Machine-learning estimates, not calculations

Task: estimate the ML-estimated HSE06 result for the Li_Zr-Zn_Hf pair in HfZrO4 (Pc) (an ordered alloy) (remark: shallow levels aren't counted).
Answer: transition level below conduction band (-2/-3) 3.84 eV